Surrogate-model predictions for known or invented materials (not simulated directly)

We ran ML-DFT-r2SCAN on cubic NbReTa2 (Fm-3m, No. 225) and found that its average linear thermal expansion coefficient at 300 K is 5.7 ×10⁻⁶ K⁻¹. When Sc2TiS3 (I4/mmm) is calculated with ML-r2SCAN, quasi-harmonic to first order, the direction-averaged linear expansion coefficient αL(300 K) computed with the r2SCAN functional is 11.9 ×10⁻⁶ K⁻¹. When cubic O7Ra2Ta2 (Fd-3m, No. 227) is calculated with ML-r2SCAN, quasi-harmonic to first order, the direction-averaged linear expansion coefficient αL(300 K) computed with the r2SCAN functional is 9.7 ×10⁻⁶ K⁻¹. When trigonal MgSc2 (P-31m, No. 162) is calculated with ML-DFT-r2SCAN, the average linear thermal expansion coefficient at 300 K is 12.5 ×10⁻⁶ K⁻¹. We ran ML-r2SCAN, quasi-harmonic to first order on rhombohedral beryllium silicon nitride (R-3m, No. 166) and found that its direction-averaged linear expansion coefficient αL(300 K) computed with the r2SCAN functional is 6.7 ×10⁻⁶ K⁻¹. When tetragonal Ir2Si2Y (I4/mmm, No. 139) is calculated with ML-DFT-r2SCAN, the average linear thermal expansion coefficient at 300 K is 7.3 ×10⁻⁶ K⁻¹. We ran ML-DFT-r2SCAN on hexagonal Al6Cu7Rh2W (P63/mmc, No. 194) and found that its average linear thermal expansion coefficient at 300 K is 11.1 ×10⁻⁶ K⁻¹. We ran ML-r2SCAN, quasi-harmonic to first order on rhombohedral gadolinium metaborate (R3, No. 146) and found that its direction-averaged linear expansion coefficient αL(300 K) computed with the r2SCAN functional is 5.5 ×10⁻⁶ K⁻¹. We ran ML-DFT-r2SCAN on monoclinic BaSSeSn (Cc, No. 9) and found that its average linear thermal expansion coefficient at 300 K is 14.7 ×10⁻⁶ K⁻¹. We ran ML-r2SCAN, quasi-harmonic to first order on orthorhombic GeO6PtSn (Imm2, No. 44) and found that its direction-averaged linear expansion coefficient αL(300 K) computed with the r2SCAN functional is 4.3 ×10⁻⁶ K⁻¹. We ran ML-DFT-r2SCAN on cubic ordered Hf0.5Ti1.5Cr3N6 (Pm-3m, No. 221) and found that its average linear thermal expansion coefficient at 300 K is 7.0 ×10⁻⁶ K⁻¹. When orthorhombic AsFe12P12Sc12 (Immm, No. 71) is calculated with ML-r2SCAN, quasi-harmonic to first order, the direction-averaged linear expansion coefficient αL(300 K) computed with the r2SCAN functional is 10.6 ×10⁻⁶ K⁻¹. When rhombohedral Ba4IrO6 (R-3c, No. 167) is calculated with ML-DFT-r2SCAN, the average linear thermal expansion coefficient at 300 K is 12.5 ×10⁻⁶ K⁻¹. When hexagonal Ac2Ge3Sc4Se3 (P-6m2, No. 187) is calculated with ML-DFT-r2SCAN, the average linear thermal expansion coefficient at 300 K is 11.6 ×10⁻⁶ K⁻¹. We ran ML-r2SCAN, quasi-harmonic to first order on trigonal GeLi2Se4Si2 (P-3m1, No. 164) and found that its direction-averaged linear expansion coefficient αL(300 K) computed with the r2SCAN functional is 23.1 ×10⁻⁶ K⁻¹. We ran ML-DFT-r2SCAN on tantalite-(Mn) (manganese tantalate) and found that its average linear thermal expansion coefficient at 300 K is 5.8 ×10⁻⁶ K⁻¹. When La2Y2Si3 (C2/m) is calculated with ML-r2SCAN, quasi-harmonic to first order, the direction-averaged linear expansion coefficient αL(300 K) computed with the r2SCAN functional is 9.4 ×10⁻⁶ K⁻¹. We ran ML-r2SCAN, quasi-harmonic to first order on YNb3CrN4 (Pm) and found that its direction-averaged linear expansion coefficient αL(300 K) computed with the r2SCAN functional is 6.0 ×10⁻⁶ K⁻¹. We ran ML-r2SCAN+rVV10 on cubic ordered LaP0.75As0.25 (P-43m, No. 215) and found that its average linear thermal expansion coefficient at 300 K is 7.6 ×10⁻⁶ K⁻¹. When monoclinic As3STh4 (P2/c, No. 13) is calculated with ML-r2SCAN, quasi-harmonic to first order, the direction-averaged linear expansion coefficient αL(300 K) computed with the r2SCAN functional is 8.4 ×10⁻⁶ K⁻¹. When ZrTi2Ni9 (R-3m) is calculated with ML-DFT-r2SCAN, the average linear thermal expansion coefficient at 300 K is 9.9 ×10⁻⁶ K⁻¹. When cubic manganese telluride (F-43m, No. 216) is calculated with ML-r2SCAN, quasi-harmonic to first order, the direction-averaged linear expansion coefficient αL(300 K) computed with the r2SCAN functional is 3.5 ×10⁻⁶ K⁻¹. We ran ML-r2SCAN, quasi-harmonic to first order on monoclinic Co12Fe3Ge3In8Sr2 (Cm, No. 8) and found that its direction-averaged linear expansion coefficient αL(300 K) computed with the r2SCAN functional is 14.3 ×10⁻⁶ K⁻¹. We ran ML-r2SCAN+U on TiNi4O8 (P63mc) and found that its average linear thermal expansion coefficient at 300 K is 6.1 ×10⁻⁶ K⁻¹.